Calculated results with some random noise added

formula, case, method, ε(0/-2) above the valence band maximum [eV]
polar orthorhombic HfO2, Al on Hf's site next to Y on Hf's site, approximate HSE06, 1.6